Property summary for Ce₉Ta₅O₅: ML-estimated electrical resistivity, 39.0 μΩ·cm. The ML-estimated highest phonon frequency shown by Cs₂Ti₀.₇₅Mn₀.₂₅Cl₆ is 378 cm⁻¹.